Machine-learning estimates, not calculations

{"compound": "cubic GaP(110) grown on orthorhombic DyCl3(010)", "method": "estimated r2SCAN+rVV10", "work of separation [J/m²]": 0.21}
{"compound": "hexagonal FeSn(10-10) grown on orthorhombic GdAlO3(110)", "method": "estimated r2SCAN+rVV10", "remark": "this method failed a lab check: work of separation", "work of separation [J/m²]": 1.16}